{"formula": "(10-3)-oriented Rb2UWSb2O12 surface", "sg": "C2/m", "xc": "ML-r²SCAN", "IP [eV]": 6.1}
{"formula": "(100)-oriented NiSb2O6 surface", "sg": "P42/mnm", "xc": "ML-r²SCAN", "IP [eV]": 7.6}
{"formula": "(110)-oriented Sc2Ga5RhO12 surface", "sg": "P212121", "xc": "ML-r²SCAN", "IP [eV]": 5.4}
{"formula": "(100)-oriented La4AgSnPSe11 surface", "sg": "P21", "xc": "ML-r²SCAN", "IP [eV]": 5.3}
{"formula": "(10-11)-oriented NaTlBr2 surface", "sg": "R-3m", "xc": "ML-r²SCAN+rVV10", "IP [eV]": 5.7}
{"formula": "(10-11)-oriented CuAlO2 surface", "sg": "P63/mmc", "xc": "ML-r²SCAN", "IP [eV]": 4.3}
{"formula": "(111)-oriented Cs2NaGaF6 surface", "sg": "Fm-3m", "xc": "ML-r²SCAN", "IP [eV]": 6.5}
{"formula": "(10-10)-oriented K4MgU3N8 surface", "sg": "P-31m", "xc": "ML-r²SCAN", "IP [eV]": 2.3}